Estimated by a model fitted to DFT

At the ML-r2SCAN level, W on the Y site paired with a Y vacancy, q = -2 in YOF (R-3m) (rhombohedral) shows a migration energy of 3.32 eV. According to estimated r2SCAN, Ti_int in charge state 0 in Cu2O (Pn-3m) (cuprite) has a migration barrier of 0.65 eV. According to surrogate r2SCAN, interstitially diffusing W, q = +4 in InGaAs2 (ordered zinc-blende) has a migration energy of 1.37 eV. According to ML-estimated r2SCAN, As on interstitial sites, q = 0 in silicon has a long-range migration barrier of 0.26 eV. According to ML-estimated r2SCAN, interstitial indium diffusion in SiC (P63mc) (4H, charge +3) has an activation energy for migration of 2.19 eV. According to estimated r2SCAN, the N interstitial carrying total charge -1 in zinc-blende InP has a diffusion barrier of 1.59 eV. At the surrogate r2SCAN level, In substituting Hf and migrating via a Hf vacancy in charge state -5 in HfO2 (P21/c) (monoclinic) shows a migration energy of 2.32 eV. According to ML-r2SCAN, S on Te moving with a neighbouring V_Te carrying total charge +2 in zinc-blende CdTe has a rate-limiting migration barrier of 1.38 eV.